Surrogate-model predictions

Task: estimate the surrogate HSE06 result for the Nb_Ga-Ga_i pair in wurtzite GaN [P63mc].
Answer: reaction energy gain for Nb_Ga(+2) + Ga_i(+3) → Nb_Ga–Ga_i(+5) -2 eV

Task: estimate the surrogate HSE06 result for Zn on the Ga sublattice next to B on the Ga sublattice in β-Ga2O3.
Answer: energy lowering upon pairing, B_Ga(+1) + Zn_Ga(+1) → B_Ga–Zn_Ga(+2) 0.23 eV

Q: What does ML-predicted HSE06 give for one N atom in an interstitial position with Sn on the Zr sublattice as its nearest neighbour in monoclinic ZrO2 [P21/c]?
A: The pair binding energy for a Fermi level at the host's own trapped hole's level is 0.44 eV.

Q: What does ML-predicted HSE06 give for Sc occupying one In site as a nearest neighbour of O at an interstitial site in c-In2O3?
A: The binding energy for Sc_In(0) + O_i(+1) → Sc_In–O_i(+1) is 0.54 eV.

Q: What does ML-estimated HSE06 give for calcium at a silicon site next to selenium on the oxygen site in α-quartz SiO2?
A: The energy lowering upon pairing, Ca_Si(-1) + Se_O(0) → Ca_Si–Se_O(-1) is 2.37 eV.

Task: estimate the ML-HSE06 result for a complex of Se substituting for Si and interstitial Cr in diamond cubic Si.
Answer: binding energy (positive if they attract) (Se_Si(0) + Cr_i(0) → Se_Si–Cr_i(0)) 0.98 eV

Q: What does ML-estimated HSE06 give for interstitial Cr paired with the La_Hf substitutional defect at nearest-neighbour distance in monoclinic HfO2?
A: The binding energy associated with La_Hf(-1) + Cr_i(0) → La_Hf–Cr_i(-1) is 0.34 eV.

Q: What does estimated HSE06 give for the Cd_Al-N_i complex in α-Al2O3?
A: The complex binding energy for total charge -1 is 0.17 eV.

Q: What does estimated HSE06 give for the nearest-neighbour pair of Fe on the Al sublattice and a single Zr atom replacing Al in wurtzite AlN?
A: The charge-conserving binding energy for Fe_Al(-1) + Zr_Al(+1) → Fe_Al–Zr_Al(0) is 0.89 eV.

Q: What does estimated HSE06 give for As on Hf's site next to interstitial Cu in HfSiO4 [I41/amd]?
A: The fixed-charge binding energy for As_Hf(-3) + Cu_i(-1) → As_Hf–Cu_i(-4) is 1.07 eV.

Q: What does ML-HSE06 give for the nearest-neighbour pair of the N vacancy and one Hf atom in place of a host Si atom in β-Si3N4?
A: The defect-pair binding energy for Hf_Si(0) + v_N(+1) → Hf_Si–v_N(+1) is 1.27 eV.

Q: What does ML-predicted HSE06 give for Sr on Hf's site next to interstitial Na in Hf0.5Zr0.5O2 in hafnia's polar orthorhombic form, with Hf and Zr in alternate (001) planes?
A: The binding energy of the neutral pair is 4.33 eV.

Q: What does ML-predicted HSE06 give for an interstitial Na atom and As on the Si sublattice on neighbouring sites in 4H-SiC?
A: The binding energy of the complex formed via As_Si(+1) + Na_i(+1) → As_Si–Na_i(+2) is -0.45 eV.

Task: estimate the ML-estimated HSE06 result for the K_Ga-Lu_In pair in CuAu-I ordered InGaAs2 (an ordered alloy).
Answer: binding energy of the -2 complex -0.07 eV

Q: What does estimated HSE06 give for a Be interstitial beside N in place of one O atom in wurtzite BeO [P63mc]?
A: The charge-conserving binding energy for N_O(-1) + Be_i(0) → N_O–Be_i(-1) is 0.72 eV.

Task: estimate the ML-estimated HSE06 result for substitutional C on the P sublattice next to substitutional Zn on the Ga sublattice in zinc-blende GaP.
Answer: pair binding energy at total charge 0 -0.17 eV

Q: What does ML-estimated HSE06 give for W at a B site beside a N_B substitution in h-BN [P63/mmc]?
A: The neutral complex dissociation energy is 1.65 eV.

Q: What does estimated HSE06 give for phosphorus replacing a carbon atom beside a F_C substitution in C [Fd-3m]?
A: The association energy for F_C(-1) + P_C(+1) → F_C–P_C(0) is 3.62 eV.

Task: estimate the ML-estimated HSE06 result for a complex of an Ag_Ga substitution and Ti on the Ga site in crystalline InGaZnO4, with Ga and Zn ordered in rows.
Answer: binding energy at E_F = the conduction band's bottom 0.95 eV

Q: What does ML-HSE06 give for a N interstitial beside In on the W site in bulk 2H-WSe2?
A: The binding energy (positive if they attract) (Fermi level at the conduction band's bottom) is -0.13 eV.

Q: What does ML-HSE06 give for Nb on Ca's site next to Y on Ca's site in fluorite CaF2?
A: The pair binding energy for a Fermi level at mid-gap is -0.19 eV.

Task: estimate the estimated HSE06 result for a complex of Sn replacing a Zn atom and interstitial C in wurtzite ZnO.
Answer: binding energy of the 0 complex 0.94 eV

Q: What does estimated HSE06 give for an Y_Sn substitution next to an extra, interstitial Be atom in litharge-type SnO?
A: The binding energy evaluated at mid-gap is -0.56 eV.